## Zn5In2Te8 in I-4m2, (001) surface, from the bulk band edges
ML-r2SCAN results
VBM depth below vacuum: 5.07 eV

## Na4Li2GeSbS2 in P1, (10-1) slab, from the bulk band edges
ML-r2SCAN+rVV10 results
VBM depth below vacuum: 2.89 eV

## RbErHgCl6 in P312, (20-21) slab, from the bulk band edges
ML-r2SCAN+rVV10 results
remark: 4f levels left out
VBM depth below vacuum: 7.70 eV

## ytterbium pyrogermanate pyrochlore, (100) slab, from the bulk band edges
ML-r2SCAN results
VBM depth below vacuum: 6.00 eV

## CGeO4 in I41/amd, (110) slab, from the bulk band edges
ML-HSE06 results
VBM depth below vacuum: 9.87 eV

## LiSc(SeO4)2 in I-4, (114) surface, from the bulk band edges
ML-r2SCAN results
VBM depth below vacuum: 8.53 eV

## YGaTeO6 in P-31c, (0001) slab, from the bulk band edges
ML-HSE06 results
VBM depth below vacuum: 6.78 eV

## Ca2AsF in Cmce, (001) slab, from the bulk band edges
ML-r2SCAN+rVV10 results
VBM depth below vacuum: 3.16 eV